Rough figures, taken from calculations and perturbed at random

Task: estimate the approximate HSE06 result for one S atom in place of a host As atom in the first coordination shell of one Zn atom in place of a host Ga atom in zinc-blende GaAs (F-43m).
Answer: Fermi-level-dependent binding energy at the valence band's top 0.83 eV

Q: What does approximate HSE06 give for the La_Hf-Y_Hf pair in hafnon, HfSiO4?
A: The 0/-1 level below the conduction band minimum is 6.9 eV.

Task: estimate the approximate r2SCAN result for P migration by the interstitial mechanism in GeO2 (P42/mnm) (rutile, charge +3).
Answer: energy barrier for diffusion (excluding formation) (in all three dimensions) 3 eV

Q: What does approximate HSE06 give for the 1NN complex of Sc on the Hf sublattice with In occupying one Hf site in monoclinic HfO2 (P21/c)?
A: The reaction energy gain for In_Hf(-1) + Sc_Hf(-1) → In_Hf–Sc_Hf(-2) is -0.18 eV.

Q: What does approximate HSE06 give for the Be_Ga-Sn_Ga complex in wurtzite GaN?
A: The binding energy for E_F pinned at mid-gap is 0.4 eV.

Q: What does approximate HSE06 give for Sc substituting for Si and Ge occupying one Si site side by side in 4H-SiC?
A: The binding energy (positive if they attract) (between neutral defects) is -0.44 eV.

Task: estimate the approximate HSE06 result for a complex of aluminum on the silicon site and lanthanum on the zirconium site in ZrSiO4 (I41/amd) (remark: the host may rearrange around Al_Si–La_Zr(+1)).
Answer: binding energy associated with Al_Si(+1) + La_Zr(0) → Al_Si–La_Zr(+1) 1.27 eV

Task: estimate the approximate HSE06 result for a B_Be substitution in wurtzite BeO (P63mc).
Answer: +1/-1 ionization level above the VBM 8.17 eV

Q: What does approximate HSE06 give for a vacancy on the In site beside Zn on the In site in bixbyite In2O3 (remark: the host may rearrange around Zn_In–v_In(0); the host may rearrange around v_In(+1))?
A: The fixed-charge binding energy (q = 0) is 1.51 eV.

Task: estimate the approximate HSE06 result for Au on Si's site next to interstitial H in diamond cubic Si.
Answer: position of the +1/0 level above the VBM 0.31 eV

Task: estimate the approximate r2SCAN result for interstitially diffusing Au carrying total charge -1 in AlN (wurtzite).
Answer: energy barrier for diffusion (excluding formation) (within the (0 0 1) plane) 0.75 eV

Task: estimate the approximate HSE06 result for the nearest-neighbour pair of one Si atom in place of a host Hf atom and substitutional Mg on the Hf site in HfZrO4 (Pc) (an ordered alloy) (remark: the host may rearrange around Mg_Hf–Si_Hf(0)).
Answer: complex binding energy, Mg_Hf(-1) + Si_Hf(+1) → Mg_Hf–Si_Hf(0) 2.26 eV

Q: What does approximate r2SCAN give for Pt on interstitial sites in charge state +2 in hexagonal La2O3?
A: The long-range migration barrier (within the (0 0 1) plane) is 2.41 eV.

Q: What does approximate r2SCAN give for the Pd interstitial in charge state 0 in Y3Al5O12 (garnet)?
A: The activation energy for migration (in all three dimensions) is 0.52 eV.

Q: What does approximate HSE06 give for an As_In substitution in ZB InP?
A: The thermodynamic +1/0 level above the valence band is 0.63 eV.

Q: What does approximate HSE06 give for C on the S site next to a Ti_Mo substitution in 2H-MoS2?
A: The binding energy of the pair in charge state 0 is 0.43 eV.